{"formula": "Li4CoO8", "sg": "P1", "xc": "ML-r²SCAN+U", "Poisson ratio": 0.268}
{"formula": "V₃NbC₄", "sg": "Pmma", "xc": "ML-r²SCAN", "Poisson ratio": 0.218}